Estimates from a network trained on simulations for materials that may not exist

According to ML-r²SCAN, a (11$\bar{2}$6)-oriented surface of aluminium sulfide (Al$_2$S$_3$) [R$\bar{3}$] (from the bulk band edges) has an IP of 6.47 eV.
According to ML-r2SCAN+rVV10, the (0001) Al$_2$Si$_3$BiTe$_9$ surface [P$\bar{3}$1m] (from the bulk band edges) has an IP of 5.14 eV.
At the ML-r²SCAN level, the (10$\bar{1}$1) CaW$_6$O$_{12}$ surface [R$\bar{3}$] shows an IP of 5.17 eV.
According to ML-r²SCAN, CaAgAl [Imma] has a predicted VBM–CBM gap of 0.00 eV.